According to ML-r2SCAN+rVV10 with HSE06 band edges, a VTe2 contact to ZrNCl monolayer (remark: this method failed a lab check) has an electron Schottky barrier of 0.28 eV.
According to an ML model of the study of adsorption in HSE06+D4 (starting from r2SCAN's structures), the (211) surface of CdPb2 (I4/mcm) has an OH adsorption energy (HSE06+D4) of 0.20 eV.
According to ML-r2SCAN+rVV10 with HSE06 band edges, P6222 NbGe2(10-11) on Fm-3m SrO(100) (remark: this method failed a lab check) has an electron Schottky barrier of 1.63 eV.
At the ML-r²SCAN level, a dilute As solute in Mg (I4/mmm) shows a ΔH_sol (elemental solute reference) of -0.83 eV.
At the ML-r2SCAN+rVV10 with HSE06 band edges level, a 1T-TaSe2 contact to BiOI monolayer (remark: this method failed a lab check) shows an electron Schottky barrier of 0.20 eV.
At the ML-r2SCAN+rVV10 level, amorphous Zr68Mg32 oxynitride with 50% N (remark: a learned potential made the glass) shows a formation energy per atom of -2.42 eV atom⁻¹.
At the ML-r²SCAN level, KLaAgAtO6 (Pc, monoclinic) shows a bulk modulus K of 79 GPa.
At the ML-r2SCAN with HSE06 band edges level, Sc5Sn3/O-terminated diamond(111) (remark: this method failed a lab check) shows an electron Schottky barrier of 3.76 eV.
At the ML-r2SCAN+rVV10 with HSE06 band edges level, a Ru(11-20) contact to antimonene monolayer (remark: this method failed a lab check) shows an electron Schottky barrier of 1.01 eV.
At the ML-PBEsol level, the (0001) face of CaCr2Nb (P63/mmc, hexagonal) shows a work function of 2.67 eV.
According to ML-r²SCAN, LiTlSe2 (I-42d, tetragonal) has an ion-clamped dielectric constant (r²SCAN) of 6.95.
According to ML-r²SCAN, Sc3GaAl3 (Imm2, orthorhombic) has an estimated bandgap of 0.00 eV.
According to ML-HSE06, a N_O center in trirutile ZnTa2O6 (remark: further charges may be stable) has an acceptor ionization energy (0/−) of 1.38 eV.
According to ML-r2SCANh, Mg3IrO6 (R-3, rhombohedral) (remark: without LO-TO splitting) has a highest Γ-point phonon frequency of 784 1/cm.
At the ML-HSE06 with spin–orbit coupling level, the Zn0.8125Mg0.1875S0.8125Se0.1875/In0.625Ga0.375As0.8125Sb0.1875 heterojunction on a (001) In0.375Al0.625As substrate (remark: this method failed a lab check) shows a barrier height for holes going from Zn0.8125Mg0.1875S0.8125Se0.1875 to In0.625Ga0.375As0.8125Sb0.1875 of -1.56 eV.
According to ML-r2SCAN+rVV10, a γ′-Cu3Al(001)/SiO2(110) (I-42d) stack (remark: this method failed a lab check) has an interface separation energy of 1.59 J/m^2.
According to ML-r2SCAN+U, Ti4W6Te25 (I-4, tetragonal) has an enthalpy of formation of -0.27 eV atom⁻¹.
At the ML-r²SCAN level, BaCu12Si5 (R32, rhombohedral) shows a bulk modulus K of 125 GPa.
According to ML-r2SCAN+rVV10 with HSE06 band edges, I-42d MgGeP2(001) on P21/c ZrO2(110) has a barrier height for holes going from MgGeP2 to ZrO2 of 3.08 eV.
According to ML-r2SCAN+D3, glassy GaSiTeSe (atomic ratio Ga:Si:Te:Se = 6:25:21:48) (remark: a learned potential made the glass) has an estimated bandgap without tail states of 1.74 eV.
At the ML-r2SCAN+rVV10 level, MgCu6Si3Au2S12 (P2, monoclinic) shows a shear modulus μ of 26.4 GPa.
At the ML-r²SCAN level, the (010) surface of ScFe6P4 (Cmm2) shows a work function of 4.01 eV.
At the ML-r²SCAN level, glassy Hf–Sc–O–N (28.9 at.% Hf, 9.6 at.% Sc, 40 at.% O and 21.5 at.% N) (remark: a learned potential made the glass) shows a static relative permittivity of 23.4.
At the ML-r²SCAN level, Sr2V2O4(TeO3)3 (P21/c, monoclinic) shows an estimated bandgap of 3.02 eV.